{"compound": "In₂ZnAg", "space_group": "Amm2, orthorhombic", "method": "ML-r2SCAN", "bulk modulus [GPa]": 60}
{"compound": "Ba₃Cu₃Si₅Mo₄Pd₃", "space_group": "R3m, rhombohedral", "method": "ML-r2SCAN", "bulk modulus [GPa]": 87}
{"compound": "PuK₂O₂Cl₄", "space_group": "C2/m, monoclinic", "method": "ML-r²SCAN+rVV10", "bulk modulus [GPa]": 19}
{"compound": "Ba₂NRe₃", "space_group": "R3̄m, rhombohedral", "method": "ML-r2SCAN", "bulk modulus [GPa]": 100}